Compound & Symmetry & Theory & Elastic stiffness C12 [GPa] \\
\hline
AuMnIrSi2 & I-4m2, No. 119 & ML-r2SCAN & 112 \\